Machine-learning estimates, not calculations

Task: estimate the estimated HSE06 hybrid DFT result for the niobium-fluorine pair (Nb(Hf)–F(i)) in monoclinic hafnia [P2_1/c, no. 14].
Answer: association energy (neutral defects, energy released on pairing) 2.83 eV